{"formula": "tetragonal Au4Ca2GeZn3", "sg": "P-4m2, #115", "xc": "ML-r2SCAN", "resistivity times mean free path along best axis [×10⁻¹⁶ Ω m²]": 12.9}
{"formula": "tetragonal Ag6Ir3La24Re2W2", "sg": "I4/mmm, #139", "xc": "ML-r2SCAN", "resistivity times mean free path along best axis [×10⁻¹⁶ Ω m²]": 26.6}